Properties predicted by machine learning

| Compound | Symmetry | Theory | Remark | Result |
|---|---|---|---|---|
| interface of In₀.₂₅Ga₀.₇₅As₀.₄₃₇₅P₀.₅₆₂₅ with In₀.₅₆₂₅Al₀.₁₈₇₅Ga₀.₂₅As, coherently strained to (001)-oriented GaAs | - | ML-HSE06 + spin-orbit coupling | this method failed a lab check | conduction band offset (In₀.₅₆₂₅Al₀.₁₈₇₅Ga₀.₂₅As relative to In₀.₂₅Ga₀.₇₅As₀.₄₃₇₅P₀.₅₆₂₅) -0.32 eV |
| Re₂Ra₃O₉ | P3̄, #147 | ML-r2SCAN0 | - | heat of formation -2.43 eV atom⁻¹ |
| interface of ZnₓCd₁₋ₓSe (x = 0.1875) with GaAs₁₋ₓSbₓ (x = 0.9375), coherently strained to (110)-oriented Ge | - | ML-HSE06 + spin-orbit coupling | this method failed a lab check | valence band offset (Zn₀.₁₈₇₅Cd₀.₈₁₂₅Se relative to GaAs₀.₀₆₂₅Sb₀.₉₃₇₅) -1.65 eV |
| interface of KTaO₃ with BaₓPb₁₋ₓTiO₃ (x = 0.5), coherently strained to (001)-oriented NdGaO₃ | - | an ML model of a dielectric-dependent hybrid + spin-orbit coupling | this method failed a lab check | conduction band offset (Ba₀.₅Pb₀.₅TiO₃ relative to KTaO₃) -0.15 eV |